Predictions of a model fitted to DFT for materials that may not exist (not simulated directly):

At the ML-HSE06 level, the (100) surface of Ni2SiO4 [Pnma] (from the bulk band edges) shows an ionisation energy of 6.32 eV.